Rough figures, taken from calculations and perturbed at random

Crystal	Space group	System	Method	Remark	Result
α-Al2O3	-	1NN complex of one C atom in place of a host O atom with C substituting for O	approximate HSE06	a level of C_O–C_O may be missing	ε(+1/0) − E_V 3.9 eV
HfZrO4	Pc	H_i interstitial beside the oxygen vacancy, an ordered alloy	approximate HSE06	-	E(-2/-3) − E_VBM 5.6 eV
wurtzite GaN	-	S in place of one N atom beside C in place of one N atom	approximate HSE06	-	transition level above valence band (+1/0) 0.37 eV
crystalline InGaZnO4, with Ga and Zn ordered in rows	-	V_Zn vacancy beside the Zn vacancy	approximate HSE06	v_Zn–v_Zn(-4) may not be converged; v_Zn–v_Zn can rearrange into a lower defect	pair binding energy at total charge -4 -1.24 eV
4H-SiC	-	Al_Si-V_Si pair	approximate HSE06	Al_Si–v_Si(0) can rearrange into a lower defect; Al_Si–v_Si can rearrange into a lower defect; v_Si can rearrange into a lower defect	energy lowering upon pairing, Al_Si(0) + v_Si(0) → Al_Si–v_Si(0) 0.31 eV
HfO2	Pca21	nearest-neighbor pair of a H atom at an interstitial site and a H interstitial	approximate HSE06	-	0/-2 thermodynamic level (from VBM) 3.47 eV
ZnSe	F-43m	Ni_Zn bound to a nearest-neighbour Zn vacancy, q = -2, zinc-blende, unpaired electrons: 2	approximate r2SCAN	-	rate-limiting migration barrier (in all three dimensions) 1.39 eV
hexagonal La2O3	-	Al-on-La substitution paired with a vacant O site at nearest-neighbour distance	approximate HSE06	-	(+2/+1) level measured from the valence band maximum 3.92 eV
wurtzite ZnO	-	Li at a Zn site next to Na on the Zn site	approximate HSE06	Li_Zn probably holds its hole too weakly here; a level of Na_Zn may be missing	stabilization energy of the pair in Li_Zn(-1) + Na_Zn(-1) → Li_Zn–Na_Zn(-2) -0.41 eV
α-quartz SiO2	-	Ga substituting for Si immediately neighbouring Mg on the Si sublattice	approximate HSE06	the host may rearrange around Mg_Si(0)	binding energy for Ga_Si(-1) + Mg_Si(0) → Ga_Si–Mg_Si(-1) 1.29 eV
bixbyite Sc2O3	-	N on O's site next to N on O's site	approximate HSE06	-	transition level for +1/-2 relative to the VBM 3.43 eV